Surrogate-model predictions

- Mn5Si3-type Y5Si3(0001) with a hexagonal Ru(0001) overlayer: ML-predicted r2SCAN+rVV10 work of separation 3.88 J/m²
- YPO4(100) with a W(110) overlayer: ML-predicted r2SCAN+rVV10 (remark: this method failed a lab check: a work of adhesion's change between two substrates) work of separation 1.03 J/m²
- chalcopyrite-type CuPN2(110) with an orthorhombic Cu3AsS4(010) overlayer: ML-predicted r2SCAN+rVV10 work of separation 1 J/m²
- orthorhombic FeP2(010) with a cubic LaCd(111) overlayer: ML-predicted r2SCAN+rVV10 (remark: this method failed a lab check: work of separation) work of separation 2.81 J/m²
- cubic ScPdSb(100) with a hexagonal Zn(0001) overlayer: ML-predicted r2SCAN+rVV10 (remark: this method failed a lab check: work of separation) work of separation 1.47 J/m²
- cubic Mg2Si(110) with an orthorhombic Sr2Nb2O7(010) overlayer: ML-predicted r2SCAN+rVV10 work of separation 0.72 J/m²
- rhombohedral RbLaS2(10-14) with a hexagonal Ti(0001) overlayer: ML-predicted r2SCAN+rVV10 (remark: this method failed a lab check: work of separation) work of separation 1.42 J/m²
- rhombohedral PdCoO2(0001) with a body-centered cubic K(111) overlayer: ML-predicted r2SCAN+rVV10 work of separation 2.87 J/m²
- Pm-3m ScPt3(111) on Pbcm PbO(100): ML-predicted r2SCAN+rVV10 (remark: this method failed a lab check: work of separation) work of separation 1.11 J/m²
- rhombohedral KLuS2(10-14) with an orthorhombic Cu3Sn(100) overlayer: ML-predicted r2SCAN+rVV10 (remark: this method failed a lab check: work of separation) work of separation 0.53 J/m²
- Pm-3m YPd3(100) on R-3m RbHoS2(0001): ML-predicted r2SCAN+rVV10 (remark: this method failed a lab check: work of separation) work of separation 0.41 J/m²
- Imma BaAg2(011) on Pnma IrGe(011): ML-predicted r2SCAN+rVV10 work of separation 2.02 J/m²
- rhombohedral RbLaO2(10-14) with a t-HfO2(100) overlayer: ML-predicted r2SCAN+rVV10 work of separation 1.89 J/m²
- RuB2(210) with a Rh(111) overlayer: ML-predicted r2SCAN+rVV10 (remark: this method has passed no lab check, and failed one on pairs that react) work of separation 4.26 J/m²
- hexagonal YSi2(11-20) with an orthorhombic V3B4(112) overlayer: ML-predicted r2SCAN+rVV10 work of separation 2.61 J/m²
- InSe(0001) [P-6m2] with a rhombohedral LiPb(10-11) overlayer: ML-predicted r2SCAN+rVV10 (remark: this method failed a lab check: work of separation) work of separation 0.64 J/m²